Surrogate-model predictions

ML-estimated HSE06 hybrid DFT run on tetragonal SrTiO₃ (space group I4/mcm), Sr_Ti–Cl_O (remark: shallow levels aren't counted) finished: (-/+) charge transition level above the VBM = 0.99 eV
estimated HSE06 hybrid DFT run on LiTaO3 (space group R3c), Ge migration by the interstitial mechanism, rhombohedral, charge +2 finished: migration barrier = 1.37 eV
estimated r2SCAN meta-GGA run on α-quartz GeO₂, Coᵢ migration, singly positive finished: migration barrier = 0.3 eV
ML-estimated HSE06 hybrid DFT run on InP (space group F-43m), H migration by the interstitial mechanism, zinc-blende, charge -1 finished: migration barrier = 1.11 eV
ML-estimated HSE06 hybrid DFT run on HfZrO₄ (space group Pc), Crᵢ–La_Zr, alloy with ordered site occupancy finished: pairing energy for La_Zr′ + Crᵢ•••• → (La_Zr-Crᵢ)••• (> 0 is attractive) = 0.95 eV
surrogate HSE06 hybrid DFT run on wurtzite GaN (space group P6₃mc), Beᵢ–Ba_Ga finished: pairing energy for p-type limit, E_F = E_v (> 0 is attractive) = 0.22 eV
ML-estimated HSE06 hybrid DFT run on monoclinic ZrO2 (space group P21/c), Al on Zr's site next to interstitial Be finished: pairing energy for Al_Zr′ + Beᵢ× → (Al_Zr-Beᵢ)′ (> 0 is attractive) = 0.76 eV
ML-predicted r2SCAN meta-GGA run on bixbyite Sc₂O₃, vacancy-mediated Te diffusion on the O sublattice, doubly positive finished: migration barrier = 2.36 eV
ML-HSE06 hybrid DFT run on theta-Al₂O₃, Ca_Al–Ag_Al finished: pairing energy for Ag_Al× + Ca_Al′ → (Ag_Al-Ca_Al)′ (> 0 is attractive) = 0.47 eV
surrogate HSE06 hybrid DFT run on cubic BAs (space group F-43m, #216), Re substituting for B adjacent to Cu substituting for B (remark: shallow levels aren't counted) finished: (0/+) charge transition level below the CBM = 1.47 eV
surrogate HSE06 hybrid DFT run on beta-Si₃N₄ (space group P6₃/m), Zn_Si–Y_Si finished: pairing energy for neutral pair from neutral constituents (> 0 is attractive) = 0.93 eV
ML-HSE06 hybrid DFT run on wurtzite BeO, Geᵢ migration, net charge +4 finished: migration barrier = 2.94 eV